Machine-learning estimates, not calculations

When a complex of lutetium substituting for hafnium and a N_O substitution in monoclinic HfO2 is calculated with estimated HSE06, the binding energy, neutral complex from neutral partners is 1.63 eV.